Neural-network predictions for materials that may not exist (not first-principles results)

When AuZn on 3C-SiC(110) is calculated with ML-r²SCAN, the energy per unit interface area is 2.02 J/m^2. We ran ML-r²SCAN on a chromium/germanium (111) Schottky contact and found that its energy per unit interface area is 1.29 J/m^2. We ran ML-r²SCAN on a Ti$_5$Sn$_3$/cadmium selenide (000$\bar{1}$) Schottky contact and found that its energy per unit interface area is -0.35 J/m^2. We ran ML-r²SCAN on a platinum ditelluride/gallium nitride (000$\bar{1}$) Schottky contact and found that its energy per unit interface area is 1.52 J/m^2. When a TaRu/aluminum phosphide (001) Schottky contact is calculated with ML-r²SCAN, the energy per unit interface area is 0.70 J/m^2. We ran ML-r²SCAN on a Nb$_2$AlC/germanium (001) Schottky contact and found that its energy per unit interface area is 0.61 J/m^2. We ran ML-r²SCAN on a ZrIr$_3$/AlGaN$_2$ (0001) Schottky contact and found that its energy per unit interface area is 1.50 J/m^2. We ran ML-r²SCAN on NbAu2 on AlGaN2(0001) and found that its energy per unit interface area is 1.45 J/m^2. When HfSi2 on AlGaN2(10-10) is calculated with ML-r²SCAN, the energy per unit interface area is 0.70 J/m^2. We ran ML-r²SCAN on a Nb$_3$Os/silicon (110) Schottky contact and found that its energy per unit interface area is 0.30 J/m^2. We ran ML-r²SCAN on a trinickel boride/α-Ga$_2$O$_3$ (11$\bar{2}$0) Schottky contact and found that its energy per unit interface area is 1.67 J/m^2. When an iron germanide/AlGaN$_2$ (000$\bar{1}$) Schottky contact is calculated with ML-r²SCAN, the energy per unit interface area is 2.24 J/m^2. We ran ML-r²SCAN on a scandium arsenide/aluminum nitride (10$\bar{1}$0) Schottky contact and found that its energy per unit interface area is 2.12 J/m^2. We ran ML-r²SCAN on a MgIr$_2$/cadmium selenide (000$\bar{1}$) Schottky contact and found that its energy per unit interface area is 0.43 J/m^2. When a tantalum diboride/gallium phosphide (001) Schottky contact is calculated with ML-r²SCAN, the energy per unit interface area is 1.09 J/m^2. When a rhodium dioxide/zinc oxide (10$\bar{1}$0) Schottky contact is calculated with ML-r²SCAN, the energy per unit interface area is 1.48 J/m^2. We ran ML-r²SCAN on a ZrPt$_3$/indium arsenide (001) Schottky contact and found that its energy per unit interface area is 1.01 J/m^2. When a hafnium carbide/silicon (111) Schottky contact, with Ga segregated at the interface is calculated with ML-r²SCAN, the energy per unit interface area is 0.93 J/m^2. We ran ML-r²SCAN on VRh on ZnO(0001) and found that its energy per unit interface area is -1.14 J/m^2. When Ta3B4 on GaN(0001) is calculated with ML-r²SCAN, the energy per unit interface area is 1.20 J/m^2. When a rhodium/zinc oxide (0001) Schottky contact is calculated with ML-r²SCAN, the energy per unit interface area is 2.00 J/m^2. When a Hf$_2$Au/α-Ga$_2$O$_3$ (11$\bar{2}$0) Schottky contact is calculated with ML-r²SCAN, the energy per unit interface area is -4.82 J/m^2. We ran ML-r²SCAN on a VRh/6H-SiC (0001) Schottky contact and found that its energy per unit interface area is 0.57 J/m^2. When Mo2B on AlGaAs2(110) is calculated with ML-r²SCAN, the energy per unit interface area is 1.66 J/m^2.